These calculated values have been blurred a little, so none is exact

β-Ga2O3 (C2/m), Be on Ga's site next to F on O's site by approximate hybrid DFT (HSE06) -> binding energy E_b (neutral pair from neutral constituents, isolated defects minus complex) 4 eV
monoclinic ZrO2 (P21/c), Cl on O's site next to Mg on Zr's site by approximate hybrid DFT (HSE06) (remark: the host may rearrange around Cl_O–Mg_Zr(+1)) -> (+3/+1) level relative to the valence band maximum 0.47 eV
zircon-type ZrSiO4 (I4_1/amd), Br_i migration, charge state -1 by approximate hybrid DFT (HSE06) (remark: In r2SCAN a form with the displaced host atom further from the guest, or the host further rearranged, lies up to 1.1 eV below the lowest compact form) -> E_mig along [0 0 1] 0.33 eV
molybdenite (moly disulfide) (P6_3/mmc), pair made of a P dopant on a S site and a P dopant on a S site by approximate hybrid DFT (HSE06) (remark: P_S–P_S(0) has its parts in two layers) -> binding energy E_b (neutral pair from neutral constituents, isolated defects minus complex) 1.06 eV
β-trisilicon tetranitride (P6_3/m), Be_i migration, charge state +2 by approximate DFT (r2SCAN) -> E_mig along [0 0 1] 0.27 eV
w-aluminium nitride, pair made of a Li dopant on an Al site and an Y dopant on an Al site by approximate hybrid DFT (HSE06) (remark: the host may rearrange around Li_Al–Y_Al(+1)) -> binding energy E_b (Li_Al• + Y_Al× ⇌ (Li_Al-Y_Al)•, isolated defects minus complex) 0.88 eV
wurtzite GaN (P63mc), Al on Ga's site next to Si on Ga's site by approximate hybrid DFT (HSE06) -> binding energy E_b (Al_Ga× + Si_Ga• ⇌ (Al_Ga-Si_Ga)•, isolated defects minus complex) 0.37 eV
4H-carborundum (P6_3mc), pair made of a Sc dopant on a Si site and a C-site vacancy by approximate hybrid DFT (HSE06) -> (0/-1) level relative to the valence band maximum 2.2 eV
indium gallium zinc oxide (InGaZnO4) (P2/m), pair made of a W dopant on an In site and interstitial F, long-range-ordered alloy by approximate hybrid DFT (HSE06) (remark: F_i can rearrange into a lower defect) -> binding energy E_b (neutral pair from neutral constituents, isolated defects minus complex) 3.08 eV
corundum aluminum(III) oxide (R-3c), vacancy-mediated Sn diffusion on the Al sublattice, charge state -2 by approximate hybrid DFT (HSE06) (remark: 1 of the search's elastic bands or relaxations gave no result, which could hide a lower path) -> barrier to migration along the (0 0 1) plane 2.23 eV
HfZrO4 (Pc), Al on Zr's site next to F on O's site, an ordered alloy by approximate hybrid DFT (HSE06) -> binding energy E_b (Al_Zr′ + F_O′ ⇌ (Al_Zr-F_O)′′, isolated defects minus complex) 0.44 eV
hexagonal boron nitride (P6_3/mmc), Si_i migration, charge state 0, unpaired electrons: 2 by approximate DFT (r2SCAN) -> barrier to migration along the (0 0 1) plane 0.48 eV
monoclinic hafnium(IV) oxide (P2_1/c), pair made of a Ca dopant on a Hf site and a Ta dopant on a Hf site by approximate hybrid DFT (HSE06) -> (-1/-2) level relative to the valence band maximum 4.53 eV